According to ML-r2SCAN, the point defect v<sub>Cd</sub> (q = 0) in Cd<sub>4</sub>TlAs<sub>3</sub> [#166] (Cd-rich) has a ΔE<sub>f</sub> of 0.88 eV.
According to ML-r2SCAN+rVV10, the point defect v<sub>Ni</sub> (q = 0) in TiNiSn [#216] (Ni-rich) has a ΔE<sub>f</sub> of 2.33 eV.